Estimates, from a fitted model

# ML-estimated lattice constant a [Å]; ML-estimated Debye temperature [K]; ML-estimated hardness [GPa]; ML-estimated room-temperature thermal conductivity [W/(cm K)]
F$\bar{4}$3m MnSnPt$_{0.2}$Ir$_{0.8}$ | 6.7, 241, 4.77, 0.092
P6$_3$/mmc Y$_3$Ga$_{12}$In$_4$ | 5.00, 248, 2.82, 0.231
P4/mbm Mn2.5802Mg0.0798Rh5Si2 | 7.3, 356, 6.9, 0.169
P6$_3$ EuAl$_3$SO$_9$ | 8.8, 518, 9.9, 0.0449
R3 Na2Cu2C3O9 | 7.7, 388, 3.63, 0.0298
I4/mmm Ca$_2$HgN$_2$ | 3.60, 328, 4.60, 0.0485
P6$_3$/mmc Ti$_2$O$_3$Ge | 4.20, 530, 7.1, 0.064
Fd$\bar{3}$m H$_2$Zn | 6.5, 329, 2.11, 0.0476
Fm-3m Ba2CePdS6 | 9.5, 236, 2.78, 0.0113
Fm$\bar{3}$m Zr$_6$Pt$_7$Al$_{16}$ | 9.3, 370, 8.5, 0.090
Fd$\bar{3}$m Sn$_{0.25}$O$_{0.75}$ | 8.0, 401, 6.7, 0.101
P$\bar{6}$2m Sc$_6$CoO$_2$ | 7.8, 402, 6.9, 0.0461
I41/amd Y0.63Er0.37PO4 | 7.1, 528, 7.7, 0.072
Fd-3m Dy2Zr2O7 | 10.1, 515, 12.5, 0.0192
R$\bar{3}$m Rb$_3$B$_{12}$H$_{12}$Cl | 10.1, 341, 1.69, 0.0193
P63/mmc NdAg0.7Ga1.3 | 6.10, 271, 3.80, 0.111
I4/mcm Ce$_{10}$Fe$_5$Br$_4$ | 7.2, 179, 2.22, 0.0134
P4/nmm TbBrO | 3.90, 241, 2.77, 0.0308
I-43d Y3Sb4Au2.7Gd0.3 | 9.8, 241, 4.05, 0.0135
P4/nmm NdZnAs0.15P0.85O | 4.04, 361, 6.3, 0.0305
I4/mmm K$_2$CuO$_2$ | 4.44, 298, 2.52, 0.0264
P6$_3$/mmc Ba$_2$Mg$_2$Sb$_2$O | 4.68, 251, 3.18, 0.0134
Fd$\bar{3}$m Zn$_{0.93}$Co$_{0.07}$Cr$_2$O$_4$ | 8.5, 578, 12.8, 0.079
P6$_3$/mmc ZrCoMo | 5.13, 316, 8.2, 0.154
P6$_3$ Ce$_3$GaHgS$_7$ | 10.6, 248, 3.80, 0.0086
Fm$\bar{3}$m In$_2$MoPbF$_6$ | 8.8, 194, 2.78, 0.0124
P6$_3$/mcm Nb$_5$PSn$_3$ | 8.9, 321, 6.6, 0.076
P$\bar{3}$m1 Li$_{4.35}$Na$_{0.02}$Ga$_{0.89}$Sn$_{0.24}$Se$_4$ | 8.7, 270, 1.99, 0.0176
Pm$\bar{3}$m YN$_6$ | 6.8, 362, 2.37, 0.0491
P-31c ZnTePtO6 | 4.90, 374, 7.0, 0.053
F-43m MnAl0.6Ga0.4CoCu | 6.03, 378, 4.86, 0.259
R$\bar{3}$c CuP$_3$Al$_7$ | 8.3, 459, 5.9, 0.122